# Estimates from a network trained on simulations for materials that may not exist (not calculations)

| crystal | symmetry | method | direct absorption edge (α = 10 μm⁻¹) [eV] |
|---|---|---|---|
| B18H20O2 | P-1 | ML-r²SCAN+rVV10 shifted to the HSE06 gap | 6.15 |